Estimates, from a fitted model

Columns: ML-estimated index of refraction; ML-estimated heat conductivity [W/(m K)]; ML-estimated Debye characteristic temperature [K]; ML-estimated melting temperature [K]
CsGdH2CO5: 1.67 1.1 279 1071
SnCd2S4: 2.48 1.4 225 1187
Ti4Ce2TeO14: 2.18 2.4 471 1891
Zn0.0887Hg0.8973Te0.755Sb0.259: 3.64 0.44 130 692
Rb2Sr2S3O12: 1.56 1.1 307 1134
PdCl: 2.65 5.7 171 723
Sr0.8Ba0.2N2O6: 1.60 1.8 282 887
cubic CsPF6 (space group Pa-3): 1.33 1.2 171 462
Ba4C3O10: 1.66 2.2 282 1469
Ca2SiCr2O7: 1.99 3.4 685 2158
H8I6N2Ti: 2.21 1.2 150 504
InNaCs2I6: 1.98 0.36 111 725
BaKF3: 1.41 2.4 281 1324
Y0.92In0.08CuS2: 2.69 1.2 295 1510
BaPt3SO10: 2.16 3.6 270 1204
MoNa2S6H4: 2.08 1.4 222 566